{"compound": "Sc5Mn2Al4", "space_group": "Pbam", "method": "ML-DFT (r2SCAN)", "electron-phonon resistivity at 300 K [μΩ cm]": 72}
{"compound": "Hf3Ta2Mn9AlFe3", "space_group": "P63/mmc", "method": "ML-DFT (r2SCAN)", "electron-phonon resistivity at 300 K [μΩ cm]": 106}
{"compound": "BaSrMg4Sc2Ag6", "space_group": "Ima2", "method": "ML-DFT (r2SCAN)", "electron-phonon resistivity at 300 K [μΩ cm]": 50}
{"compound": "Co2In3", "space_group": "P-3m1", "method": "ML-DFT (r2SCAN)", "electron-phonon resistivity at 300 K [μΩ cm]": 21.8}